Q: What does ML-r²SCANh give for Zn2Ge3O8 [C2/m]?
A: The static permittivity is 11.

Task: estimate the ML-r²SCAN result for BeCdGa4Ge2N8 [P-1].
Answer: static permittivity 11

Q: What does ML-r²SCAN and HSE06 give for C30H39N3O7 [P1]?
A: The static permittivity is 3.7.

Q: What does ML-r²SCAN+U and HSE06 give for CrZnBaF7 [P2/c]?
A: The static permittivity is 8.

Task: estimate the ML-HSE06 result for WSn2O5 [P2_1/c].
Answer: static permittivity 21

Task: estimate the ML-r²SCAN and r²SCAN+rVV10 result for SnIn4CdSbP5 [P-1].
Answer: static permittivity 15

Task: estimate the ML-r²SCAN+U and HSE06 result for Bi4FeTi3NaSe2O20 [P-1].
Answer: static permittivity 42

Task: estimate the ML-r²SCAN+rVV10 and PBEsol+U result for CrTlP2S6 [C2].
Answer: static permittivity 14

Task: estimate the ML-HSE06 result for Ta2Cd4O9 [P2_1/c].
Answer: static permittivity 31

Task: estimate the ML-r²SCAN+U and HSE06 result for MnGa2O4 [P1].
Answer: static permittivity 9

Task: estimate the ML-r²SCAN result for GaScCaO4 [P-1].
Answer: static permittivity 12

Task: estimate the ML-r²SCAN and r²SCAN+rVV10 result for Ba2SiTe2Se2 [P21/m].
Answer: static permittivity 12

Task: estimate the ML-r²SCAN and PBEsol+U result for Sn15PbS32 [P6_3/mmc].
Answer: static permittivity 14

Task: estimate the ML-r²SCAN and r²SCAN+rVV10 result for antimony(III) oxyfluoride (SbOF) [P2_1].
Answer: static permittivity 11

Q: What does ML-r²SCAN and r²SCAN+rVV10 give for Al2TeS4 [I4/m]?
A: The static permittivity is 15.

Task: estimate the ML-r²SCAN result for Li3CdBWO7 [Cm].
Answer: static permittivity 11

Task: estimate the ML-r²SCAN+U and HSE06 result for Cr2Sc6PuSrO16 [P2_1/m].
Answer: static permittivity 25

Task: estimate the ML-r²SCAN result for In2GeWO7 [Fmm2].
Answer: static permittivity 22

Task: estimate the ML-r²SCAN result for BiCsSe2 [Fd-3m].
Answer: static permittivity 62

Task: estimate the ML-HSE06 result for Zr9HfIn10Tl8Cs2O40 [P1].
Answer: static permittivity 25

Q: What does ML-r²SCAN give for CrScSO6 [P-31c]?
A: The static permittivity is 14.

Task: estimate the ML-r²SCAN result for Y3Na3TeS8 [R-3m].
Answer: static permittivity 18

Q: What does ML-r²SCANh give for TiLi2TeO6 [R3]?
A: The static permittivity is 19.

Task: estimate the ML-r²SCAN and r²SCAN+rVV10 result for PbTeS4 [C2/m].
Answer: static permittivity 72